ML estimates (not simulated directly)

Q: What does ML-r2SCAN with hybrid band edges give for the Ga₀.₇La₀.₃O₁.₅/4H-SiC interface (remark: a learned potential made the glass; this method failed a lab check)?
A: The electron barrier is -0.3 eV.

Task: estimate the ML-r2SCAN with hybrid band edges result for the Ge₂Ta₂O₉/1L-MoS₂ interface (remark: a learned potential made the glass; this method failed a lab check).
Answer: electron barrier 1.3 eV

Task: estimate the ML-r2SCAN with hybrid band edges result for the Ti₀.₆Os₀.₄O₂/1L-MoTe₂ interface (remark: a learned potential made the glass; this method failed a lab check).
Answer: electron barrier 0.0 eV

Task: estimate the ML-r2SCAN with hybrid band edges result for the CaMgO₂/GaSb interface (remark: a learned potential made the glass; this method failed a lab check).
Answer: electron barrier 1.8 eV

Q: What does ML-r2SCAN with hybrid band edges give for the Ta₂O₅/Si interface (remark: a learned potential made the glass; this method failed a lab check)?
A: The electron barrier is 0.6 eV.

Q: What does ML-r2SCAN with hybrid band edges give for the Al₀.₉Hf₀.₁O₁.₅₅/InP interface (remark: a learned potential made the glass; this method failed a lab check)?
A: The electron barrier is 2.9 eV.

Q: What does ML-r2SCAN with hybrid band edges give for amorphous Hf0.9Si0.1O2 on 4H-SiC (remark: a learned potential made the glass; this method failed a lab check)?
A: The electron barrier is 1.1 eV.

Q: What does ML-r2SCAN with hybrid band edges give for the Ba₀.₇La₀.₃O₁.₁₅/4H-SiC interface (remark: a learned potential made the glass; this method failed a lab check)?
A: The electron barrier is -0.4 eV.

Task: estimate the ML-r2SCAN with hybrid band edges result for the Y₀.₆Ga₀.₄O₁.₅/1L-MoS₂ interface (remark: a learned potential made the glass; this method failed a lab check).
Answer: electron barrier 2.5 eV

Task: estimate the ML-r2SCAN with hybrid band edges result for the Sr₀.₇Ga₀.₃O₁.₁₅/SiGe interface (remark: a learned potential made the glass; this method failed a lab check).
Answer: electron barrier 1.3 eV

Q: What does ML-r2SCAN with hybrid band edges give for the GeTiO₄/InAlAs₂ interface (remark: a learned potential made the glass; this method failed a lab check)?
A: The electron barrier is 0.9 eV.

Task: estimate the ML-r2SCAN with hybrid band edges result for the HfS₂/SiGe₃ interface (remark: a learned potential made the glass; this method failed a lab check).
Answer: electron barrier 1.3 eV

Q: What does ML-r2SCAN with hybrid band edges give for the Nb₀.₈Hf₀.₂O₂.₄/1L-MoS₂ interface (remark: a learned potential made the glass; this method failed a lab check)?
A: The electron barrier is 0.6 eV.

Q: What does ML-r2SCAN with hybrid band edges give for the Nb₀.₉Ta₀.₁O₂.₅/Si interface (remark: a learned potential made the glass; this method failed a lab check)?
A: The electron barrier is 0.2 eV.

Q: What does ML-r2SCAN with hybrid band edges give for the Ti₀.₇Hf₀.₃O₁.₇₁N₀.₁₉/4H-SiC interface (remark: a learned potential made the glass; this method failed a lab check)?
A: The electron barrier is -0.4 eV.

Q: What does ML-r2SCAN with hybrid band edges give for the NYO₄/4H-SiC interface (remark: a learned potential made the glass; this method failed a lab check)?
A: The electron barrier is 0.6 eV.